Rough figures, taken from calculations and perturbed at random

With approximate HSE06, we obtain for the O-B pair (O_i–B_Si) in 4H-SiC (remark: B_Si–O_i(+1) can rearrange into a lower defect; B_Si–O_i can rearrange into a lower defect) a transition level above valence band (+1/0) of 0.79 eV.

With approximate HSE06, we obtain for N on O's site next to interstitial H in monoclinic HfO2 (P21/c) a binding energy (positive if they attract) (N_O(+1) + H_i(+1) → N_O–H_i(+2)) of 0.51 eV.

Calculations on interstitial Mn diffusion in cubic BN (F-43m) (zinc-blende, q = +2, unpaired electrons: 1) with approximate r2SCAN (remark: If the spin changes on the way, to 3 unpaired electrons, the barrier in r2SCAN could be as low as 2.72 eV; If the spin changes on the way, to 3 unpaired electrons, the barrier in HSE06 could be as low as 2.59 eV) yield a migration barrier (in all three dimensions) of 2.55 eV.

Calculations on interstitial Be diffusion in monoclinic HfZrO4 (Pc) (ordered ferroelectric, q = +2) with approximate HSE06 yield a migration barrier (along [1 0 0]) of 0.45 eV.